Surrogate-model predictions

surrogate r2SCAN+rVV10 predicts that diyttrium carbide (0001) on top of Ba3As2O8(0001) (remark: this method failed a lab check: work of separation) has a work per unit area to separate the interface into two free surfaces of 0.52 J/m².
surrogate r2SCAN+rVV10 predicts that the α-cristobalite-type silica(101)/titanium(0001) interface (remark: this method failed a lab check: a work of adhesion's change between two substrates) has a reversible work per unit area to separate the interface into two free surfaces of 1.77 J/m².
surrogate r2SCAN+rVV10 predicts that thorium(IV) nitride (0001) on top of CaGe2O5(100) has a work per unit area to separate the interface into two free surfaces of 1.3 J/m².
surrogate r2SCAN+rVV10 predicts that germanium(100) on top of barium hydride (001) has a work per unit area to separate the interface into two free surfaces of 1.35 J/m².
surrogate r2SCAN+rVV10 predicts that molybdenum(100) on top of lithium oxide (111) (remark: this method failed a lab check: work of separation) has a work per unit area to separate the interface into two free surfaces of 1.04 J/m².
surrogate r2SCAN+rVV10 predicts that hexagonal lanthanum(0001) on top of bismuth oxychloride (001) (remark: this method failed a lab check: work of separation) has a work per unit area to separate the interface into two free surfaces of 0.88 J/m².
surrogate r2SCAN+rVV10 predicts that zinc selenide (100) on top of NaInS2(10-14) has a work per unit area to separate the interface into two free surfaces of 0.73 J/m².
surrogate r2SCAN+rVV10 predicts that iridium oxide (100) on top of Ta5B6(010) has a work per unit area to separate the interface into two free surfaces of 4.08 J/m².
surrogate r2SCAN+rVV10 predicts that dicobalt boride (211) on top of copper aluminum disulfide (110) (remark: this method failed a lab check: work of separation) has a work per unit area to separate the interface into two free surfaces of 1.67 J/m².
surrogate r2SCAN+rVV10 predicts that erbium(10-11) on top of terbium arsenide (100) has a work per unit area to separate the interface into two free surfaces of 2.43 J/m².
surrogate r2SCAN+rVV10 gives iron(110) on top of lithium(110) a work per unit area to separate the interface into two free surfaces of 2.14 J/m².
surrogate r2SCAN+rVV10 gives copper scandium oxide (10-10) on top of strontium zinc oxide (001) a work per unit area to separate the interface into two free surfaces of 1.97 J/m².